Rough figures, taken from calculations and perturbed at random.

For the shift of the electron barrier of In for Si in plane 1 (site 1, with 2 Ti and 3 Si as neighbours) at a contact of amorphous Ti0.50Si0.50 on Si, wide sample 1, approximate r2SCAN (VASP, unrelaxed, spin orbit: False) yields -0.14 eV.
Here the energy relative to the main interface site (in place of N, in the interior of Al0.25Ga0.75N) for tellurium occupying the nitrogen site at the boundary between the Al$_{0.25}$Ga$_{0.75}$N layer and the underlying GaN(0001) (2.85 x 10^14 cm^-2) is given by approximate r²SCAN as about 0.21 eV.
[approximate r²SCAN] The vacancy formation energy for Cr migration by the vacancy mechanism in Nb (Im-3m, bcc, on Nb's site, paired with a vacancy of Nb) is about 3.1 eV.
For Br solute in W at 900 K, the approximate r²SCAN segregation energy at the deepest site is -3.4 eV.
Evaluating the binding energy (positive if they attract) (C_Al(-3) + Si_Al(+1) → C_Al–Si_Al(-2)) for the complex formed by C substituting for Al and Si substituting for Al in alpha-alumina (R$\bar{3}$c) (remark: C_Al–Si_Al(-2) has rearranged away from the named sites; the host may rearrange around C_Al–Si_Al(-2); the host may rearrange around C_Al(-3)) with approximate r²SCAN gives 1.60 eV.
